Crystal	Symmetry	Functional	Linear spin-splitting coefficient of the conduction band [eV Å]
Ba2 Bi1 Cl1 O3	Cmcm	ML-r2SCAN with spin–orbit coupling	0.0000
Ag2 Cs1 H3 S3	P2_1/m	ML-r2SCAN with spin–orbit coupling	0.0000
Cs2 F4 In1 K1	P2/m	ML-r2SCAN with spin–orbit coupling	0.0000
Ca1 Ge1 La2 O8 Pt1	P-1	ML-r2SCAN with spin–orbit coupling	0.0000
La2NCl2F	Ibam	ML-r2SCAN with spin–orbit coupling	0.0000
CsPO2F2 (caesium difluorophosphate)	Pnma	ML-r2SCAN with spin–orbit coupling	0.0000
Fe2 Ra2 S7 Tl4	P1	ML-r2SCAN with spin–orbit coupling	0.2821
Cl2 Cs1 O4 Sb3	Amm2	ML-r2SCAN with spin–orbit coupling	0.5560